Machine-learning estimates, not calculations

crystal  symmetry  system  theory  result
m-zirconium(IV) oxide  -  yttrium-barium pair (Y_{Zr}–Ba_{Zr})  surrogate HSE06  pairing energy (positive if bound) for Ba_{Zr}[+] + Y_{Zr}[-] -> (Ba_{Zr}–Y_{Zr})[0] 0.44 eV
beta-trisilicon tetranitride  P63/m, no. 176  yttrium-carbon pair (Y_{Si}–C_{N})  estimated HSE06  pairing energy (positive if bound) for C_{N}[+] + Y_{Si}[+] + h⁺ -> (C_{N}–Y_{Si})[3+] 1.35 eV